Estimated by a model fitted to DFT

LaInO3(100) with a Sn(100) overlayer by surrogate r2SCAN+rVV10 (remark: this method failed a lab check: work of separation) => work of separation 0.98 J/m2
PrSF(001) with a Ni3N(0001) overlayer by surrogate r2SCAN+rVV10 (remark: this method failed a lab check: work of separation) => work of separation 2.03 J/m2
I4/mmm Ca4Sb2O(001) on Cmce P(010) by surrogate r2SCAN+rVV10 => work of separation 0.5 J/m2
Cu2GeSe3(010) with a Ru(0001) overlayer by surrogate r2SCAN+rVV10 (remark: this method failed a lab check: work of separation) => work of separation 2.25 J/m2
Fm-3m YP(100) on Fm-3m Ir(111) by surrogate r2SCAN+rVV10 => work of separation 2.96 J/m2
Al(111)/TaN(001) (rock salt structure) by surrogate r2SCAN+rVV10 (remark: this method has passed no lab check, and failed one on pairs that react) => work of separation 2.08 J/m2
YNiBi(100) with a NbRuSb(100) overlayer by surrogate r2SCAN+rVV10 => work of separation 3.29 J/m2
AlTi4N3(0001) with a Ta2N(0001) overlayer by surrogate r2SCAN+rVV10 => work of separation 6.74 J/m2
Si(110) with a NdRhO3(100) overlayer by surrogate r2SCAN+rVV10 => work of separation 3.26 J/m2
WS2(0001) with a LaCu2(10-11) overlayer by surrogate r2SCAN+rVV10 (remark: this method failed a lab check: work of separation) => work of separation 1.03 J/m2
MgH2(100) with a K3OI(110) overlayer by surrogate r2SCAN+rVV10 => work of separation 0.26 J/m2
TiO2(101) [P4_2/mnm] with an Ir(111) overlayer by surrogate r2SCAN+rVV10 (remark: this method failed a lab check: work of separation) => work of separation 1.73 J/m2
LaSF(101) with a Ru5Si3(010) overlayer by surrogate r2SCAN+rVV10 (remark: this method failed a lab check: work of separation) => work of separation 1.56 J/m2
TaSi2(0001) with a Fe2B(101) overlayer by surrogate r2SCAN+rVV10 => work of separation 4.39 J/m2
PtF4(100) with a RhF3(0001) overlayer by surrogate r2SCAN+rVV10 => work of separation 0.84 J/m2
WB(001) with a Ti3AlC2(0001) overlayer by surrogate r2SCAN+rVV10 => work of separation 5.3 J/m2
Mo5Si3(100) with a Pa(101) overlayer by surrogate r2SCAN+rVV10 => work of separation 4.17 J/m2
R-3m SrCN2(11-20) on F-43m GaAs(110) by surrogate r2SCAN+rVV10 => work of separation 0.8 J/m2
LaNi2(100) with a bcc W(110) overlayer by surrogate r2SCAN+rVV10 => work of separation 3.76 J/m2
BaPd(010) with a HfB12(111) overlayer by surrogate r2SCAN+rVV10 => work of separation 2.02 J/m2
ScSi(001) with a Ti3AlC2(0001) overlayer by surrogate r2SCAN+rVV10 => work of separation 3.13 J/m2
MoSe2(0001) with a FeAl6(100) overlayer by surrogate r2SCAN+rVV10 (remark: this method failed a lab check: work of separation) => work of separation 0.57 J/m2
Ba2CaWO6(110) with a SnO(001) overlayer by surrogate r2SCAN+rVV10 => work of separation 0.4 J/m2
CdCN2(01-12) with a PtTe(0001) overlayer by surrogate r2SCAN+rVV10 (remark: this method failed a lab check: work of separation) => work of separation 0.45 J/m2